Estimates, from a fitted model

# ML-estimated T_m [K]; ML-estimated Young's modulus [gigapascals]; ML-estimated Debye temperature θ_D [kelvin]; ML-estimated formation enthalpy [eV/atom]
ClISn: 540, 24, 140, -0.8
Zn6Se5S: 1700, 78, 280, -0.9
SrClI: 980, 34, 180, -2.4
RbSSbTe: 810, 25, 150, -0.66
K2DyCl5: 920, 24, 200, -2.5
praseodymium pentaphosphide (PrP5): 1300, 73, 320, -0.67
SiBRu: 1800, 330, 570, -0.41
S3As4I2: 600, 21, 150, -0.16